Surrogate-model predictions for materials that may not exist (not first-principles results)

compound	symmetry	method	remark	highest-frequency Γ mode without LO–TO splitting [cm-1]
C₁₂H₁₉N₃O₄	#7	ML-r²SCAN+rVV10	without LO-TO splitting	3280
Ta3B5Pd3O21	R3m	ML-PBEsol+U	without LO-TO splitting	1303
Au(IO3)3	Cc	ML-r²SCAN	without LO-TO splitting	848
Ti₂Mn₃PdO₉	#1	ML-r²SCAN+U	without LO-TO splitting	702